Approximate values: calculated results with some random noise added.

For a system consisting of Hf on Zr's site next to Mg on Zr's site in monoclinic ZrO2 (P21/c) (remark: the host may rearrange around Hf_Zr–Mg_Zr(+1)), the approximate HSE06 hybrid DFT (0/+1) level relative to the valence band maximum is about 0.8 eV.
Note on the Ca_Ga–Al_Ga center in monoclinic Ga2O3: (0/+1) level relative to the valence band maximum with approximate r2SCAN meta-GGA is about 0.04 eV.
System: the C_N–Be_Al center in AlN; functional: approximate r2SCAN meta-GGA; (−1/0) level relative to the valence band maximum: 1.06 eV.
Checked the approximate r2SCAN meta-GGA (+1/+2) level relative to the valence band maximum for the Sb_Si–Bi_Si center in Si and got 0.7 eV.
Checked the approximate HSE06 hybrid DFT (0/+1) level relative to the valence band maximum for the C_i–P_C center in 4H-SiC (No. 186) (remark: P_C–C_i(0) is lower with its parts further apart) and got 2.16 eV.
The (+1/+4) level relative to the valence band maximum that approximate r2SCAN meta-GGA assigns to the N_O–Al_Ti center in anatase (TiO2) is 1.6 eV.
When O on N's site next to a vacancy of Si in Si2N2O (Cmc21) (remark: O_N–v_Si can rearrange into a lower defect) is treated with approximate r2SCAN meta-GGA, the (−2/−1) level relative to the valence band maximum is about 2.3 eV.
Turning to the V_Ga–C_N center in GaN (remark: C_N–v_Ga(0) can rearrange into a lower defect; C_N–v_Ga can rearrange into a lower defect), the approximate HSE06 hybrid DFT (−3/0) level relative to the valence band maximum amounts to 2.5 eV.
The predicted (0/+1) level relative to the valence band maximum for the Sc_Zr–La_Zr center in monoclinic ZrO2 (remark: the host may rearrange around La_Zr–Sc_Zr(+1); a lower state of La_Zr–Sc_Zr(+1) may be missing; the host may rearrange around La_Zr–Sc_Zr(0)), using approximate HSE06 hybrid DFT, is 1.03 eV.
According to approximate r2SCAN meta-GGA, the (0/+1) level relative to the valence band maximum for the Ti_Si–Mg_Si center in 4H-SiC equals -0.3 eV.
For the V_O–N_O center in ZnO, the (−1/+1) level relative to the valence band maximum expected from approximate PBE0 is 2.9 eV.
The approximate HSE06 hybrid DFT result for the (−1/0) level relative to the valence band maximum of the N_P defect in GaP (remark: at or just beyond a band edge in HSE06) is 1.89 eV.
Estimated (−1/0) level relative to the valence band maximum for the V_N–C_Si center in β-Si3N4 (remark: C_Si–v_N can rearrange into a lower defect) (approximate HSE06 hybrid DFT): about 3.73 eV.
The short answer is that the approximate r2SCAN meta-GGA (0/+3) level relative to the valence band maximum for the N_O defect in rhombohedral perovskite AlLaO3 is 0.65 eV.
